Estimated by a model fitted to DFT

| Formula | Space group | Case | Method | Remark | Result |
|---|---|---|---|---|---|
| h-BN | - | defect pair of substitutional arsenic on the boron site and substitutional fluorine on the nitrogen site | surrogate HSE06 | shallow levels aren't counted | transition level above valence band (+1/0) 2.48 eV |
| Ge | - | defect pair of a tin substitutional and the manganese interstitial | ML-HSE06 | - | binding energy (positive if they attract) (Sn_Ge(0) + Mn_i(+2) → Sn_Ge–Mn_i(+2)) 0.07 eV |
| tetragonal O2Zr | #137 | migration of the palladium interstitial, net charge 0 | ML-HSE06 | - | migration barrier 1.49 eV |
| diamond cubic Si | Fd-3m | vanadium (V, which isn't a vacancy) on Si's site next to interstitial Be | ML-estimated HSE06 | - | binding energy (positive if they attract) (vanadium_Si(-1) + Be_i(0) → vanadium_Si–Be_i(-1)) 0.74 eV |
| O4SiZr | #141 | defect pair of substitutional barium on the zirconium site and substitutional copper on the zirconium site | ML-predicted HSE06 | shallow levels aren't counted | transition level below conduction band (-2/-3) 4.31 eV |
| hexagonal La2O3 | #164 | diffusion of the Nb_La-V_La complex, singly negative | ML-predicted HSE06 | - | migration barrier 2.06 eV |
| OZn | - | defect pair of substitutional iodine on the oxygen site and substitutional nickel on the zinc site | ML-HSE06 | - | binding energy (positive if they attract) (between neutral defects) 0.35 eV |
| wurtzite BeO | P63mc | interstitial Cu next to interstitial Cu | ML-estimated HSE06 | shallow levels aren't counted | transition level below conduction band (+4/+3) 7.57 eV |
| β-Ga2O3 | C2/m | Si on Ga's site next to interstitial Cu | estimated HSE06 | - | binding energy (positive if they attract) (between neutral defects) 0.7 eV |
| anatase (O2Ti) | - | defect pair of substitutional iron on the titanium site and substitutional sodium on the titanium site | ML-estimated HSE06 | - | binding energy (positive if they attract) (Fe_Ti(-1) + Na_Ti(-3) → Fe_Ti–Na_Ti(-4)) -0.27 eV |
| 4H-CSi | #186 | migration of the bismuth interstitial, triply positive | ML-predicted HSE06 | - | migration barrier 3.19 eV |
| GaInO4Zn | #10 | defect pair of substitutional selenium on the oxygen site and a zinc monovacancy, an ordered alloy | surrogate HSE06 | - | binding energy (positive if they attract) (between neutral defects) 2.97 eV |
| GaN | - | defect pair of substitutional arsenic on the nitrogen site and substitutional phosphorus on the gallium site | ML-estimated HSE06 | - | binding energy (positive if they attract) (between neutral defects) 1.09 eV |
| low quartz (O2Si) | - | defect pair of substitutional tin on the silicon site and the potassium interstitial | ML-predicted HSE06 | - | binding energy (positive if they attract) (Fermi level at mid-gap) 0.22 eV |
| monoclinic HfO2 | #14 | migration of the nitrogen interstitial, triply positive | surrogate r²SCAN | - | migration barrier 1.91 eV |
| β-N4Si3 | - | defect pair of substitutional gallium on the silicon site and substitutional indium on the silicon site | surrogate HSE06 | shallow levels aren't counted | transition level above valence band (0/-1) 0.62 eV |
| Cu2O | Pn-3m | vacancy of Cu next to interstitial C | ML-predicted HSE06 | shallow levels aren't counted | transition level above valence band (0/-1) 1.75 eV |
| GaSb | - | migration of the hafnium interstitial, doubly positive | ML-r²SCAN | - | migration barrier 1.41 eV |
| 2H-Se2W | - | defect pair of substitutional copper on the tungsten site and substitutional magnesium on the tungsten site | ML-HSE06 | shallow levels aren't counted | transition level above valence band (0/-1) 0.32 eV |
| InP | - | defect pair of substitutional arsenic on the phosphorus site and substitutional carbon on the indium site | ML-HSE06 | - | binding energy (positive if they attract) (Fermi level at mid-gap) 0.45 eV |
| HfO4Zr | #7 | defect pair of substitutional arsenic on the zirconium site and a native oxygen interstitial, an ordered alloy | surrogate HSE06 | shallow levels aren't counted | transition level above valence band (+2/+1) 0.75 eV |
| MgO | - | defect pair of substitutional titanium on the magnesium site and substitutional zirconium on the magnesium site | surrogate HSE06 | - | binding energy (positive if they attract) (Ti_Mg(0) + Zr_Mg(0) + e⁻ → Ti_Mg–Zr_Mg(-1)) 0.56 eV |
| In2O3 | Ia-3 | Mn migration by the interstitial mechanism, bixbyite, charge +1 | ML-predicted HSE06 | - | migration barrier 0.74 eV |
| rutile O2Sn | - | defect pair of substitutional carbon on the tin site and the chromium interstitial | ML-HSE06 | - | binding energy (positive if they attract) (C_Sn(0) + Cr_i(0) → C_Sn–Cr_i(0)) 2.11 eV |
| alpha-OSn | - | defect pair of substitutional boron on the tin site and substitutional manganese on the tin site | surrogate HSE06 | - | binding energy (positive if they attract) (B_Sn(+1) + Mn_Sn(0) → B_Sn–Mn_Sn(+1)) 0.25 eV |
| molybdenite (MoS2) | #194 | defect pair of substitutional aluminum on the molybdenum site and the sodium interstitial | estimated HSE06 | - | binding energy (positive if they attract) (Al_Mo(-2) + Na_i(+1) → Al_Mo–Na_i(-1)) 0.95 eV |
| zinc-blende GeSi | #216 | defect pair of substitutional silver on the germanium site and substitutional nitrogen on the silicon site, an ordered alloy | ML-HSE06 | shallow levels aren't counted | transition level above valence band (-1/-2) 1.03 eV |
| GaP | - | defect pair of a native gallium interstitial and the hydrogen interstitial | ML-predicted HSE06 | shallow levels aren't counted | transition level above valence band (+1/0) 0.99 eV |
| TeZn | - | defect pair of substitutional arsenic on the zinc site and substitutional magnesium on the zinc site | estimated HSE06 | - | binding energy (positive if they attract) (As_Zn(+1) + Mg_Zn(0) → As_Zn–Mg_Zn(+1)) 0.18 eV |
| tetragonal SrTiO3 | I4/mcm | C on Sr's site next to Cu on Sr's site | estimated HSE06 | - | binding energy (positive if they attract) (C_Sr(0) + Cu_Sr(-1) → C_Sr–Cu_Sr(-1)) 0.43 eV |
| c-AsB | - | defect pair of substitutional beryllium on the boron site and substitutional magnesium on the boron site | ML-HSE06 | - | binding energy (positive if they attract) (Fermi level at mid-gap) -0.49 eV |
| AsGa | - | defect pair of substitutional chlorine on the arsenic site and the potassium interstitial | estimated HSE06 | shallow levels aren't counted | transition level above valence band (+1/-1) 1.3 eV |